The numbers that follow are not calculations or measurements: all are machine-learned estimates of what the specified method would give. Some random noise has been added.

Density functional theory with surrogate r²SCAN+rVV10 puts the relaxed separation energy per unit area for an overlayer of Y(0001) on Mo-terminated Mo2B(001) (CuAl2 structure) with 12.0 S atoms per square nanometre at the buried interface (remark: this method has passed no lab check, and failed one on pairs that react) at 1.8 J m-2.
According to surrogate DFT (r2SCAN), the dopant segregation energy for the Yb (fcc)/Si(110) interface with a single Mn interstitial (remark: an idealized interface) equals about -1.51 eV.
When the Cl<sub>S</sub>–Cl<sub>S</sub> complex in cubic zinc(II) sulfide is treated with surrogate hybrid DFT (HSE06), the binding energy of the complex for neutral pair from neutral constituents (energy cost of separating the pair) is 0.7 eV.
The segregation energy (minimum dopant energy over interface sites minus its energy within the semiconductor) for substitutional S on the Si site at the interface that Si(100) forms with a-Hf0.6Mg0.4O1.6 (remark: an idealized interface; a learned potential made the glass), according to surrogate DFT (r2SCAN), is -1.58 eV.
Surrogate hybrid DFT (HSE06) binding energy Eb for neutral defects (isolated defects minus complex) for the Pt-Cl pair (Pt_Zn–Cl_i) in zinc telluride: 2.5 eV.
Note on Ti(0001) in contact with VSi-terminated V3Si(001) (A15 structure) across an interface containing P impurities at 1.0e15 cm⁻² (remark: not checked against measurements): relaxed adhesion energy (work per area to split the interface, minimized over which surface keeps the impurity) with surrogate DFT (r2SCAN) is 2.83 J m-2.
The surrogate hybrid DFT (HSE06) data give the binding energy (energy cost of separating the pair) for neutral pair from neutral constituents for Hf_Si–Sn_Si in zinc-blende Si0.5Ge0.5 (long-range-ordered alloy) as 0.1 eV.
The predicted work of separation for the Bi(0001)-on-ZrO2(-111) (baddeleyite structure) interface carrying S at an areal density of 3.8 nm^-2 (remark: not checked against measurements), using surrogate DFT (r2SCAN), is 0.1 J m-2.
Question: For In(101) on HfC(110) (rock salt structure) with S impurities at 1.1e15 cm⁻² between them (remark: not checked against measurements), what is the interfacial work of separation in surrogate DFT (r2SCAN)? Answer: 0.67 J m-2.
Going by surrogate hybrid DFT (HSE06), the binding energy of the added interstitial for interstitial Pt held at a vacancy with four Al on neighbouring lattice sites in diamond-cubic germanium (remark: all defects neutral) should be about 4.22 eV.
The solute segregation energy (energy with the dopant at its preferred interface site less that with it in the semiconductor) obtained with surrogate DFT (r2SCAN) for a single Pd interstitial at the buried interface of Mo3Si-covered Ge(100) (remark: an idealized interface) is -1.7 eV.
Density functional theory with surrogate DFT (r2SCAN) puts the work of separation after relaxation for Ag(111)/SrO-terminated SrTiO3(001) (cubic perovskite structure) with 5.5e14 atoms/cm² of C between film and substrate (remark: not checked against measurements) at 1.1 J m-2.
For the defect in silicon made by adding interstitial Ta to the Bi4V complex, the surrogate hybrid DFT (HSE06) sequential binding energy (energy with which the preformed neutral cluster holds one further neutral interstitial) is about 0.6 eV.
The predicted relaxed work of separation (impurity left on the energetically preferred surface) for the Ir(111)/Pd2Si(0001) (Fe2P structure) interface with N at a dose of 1.1e15 cm^-2 (remark: not checked against measurements), using surrogate DFT (r2SCAN), is about 0.77 J m-2.
Our surrogate hybrid DFT (HSE06) estimate of the pairing energy (positive if bound) for neutral defects for interstitial N next to interstitial Ta in bixbyite In2O3 (Ia-3) is about 4.3 eV.
For reference, the surrogate DFT (r2SCAN) interfacial dopant segregation energy for the N_Si substitutional defect at the AuSn (relaxed from COD 1510301)/Si(100) interface (remark: an idealized interface) is -1.64 eV.
At the surrogate DFT (r2SCAN) level, the best-site segregation energy (interface minus semiconductor interior) for Ta at an interstitial site at the interface of Si(110) with an overlayer of PdSi (MnP type) (remark: an idealized interface) is about -2.2 eV.
Turning to Mo in an interstitial position complexed with a substitutional La impurity at the Zn site in wurtzite ZnO, the surrogate hybrid DFT (HSE06) association energy (isolated defects minus complex) for neutral defects amounts to about -0.4 eV.
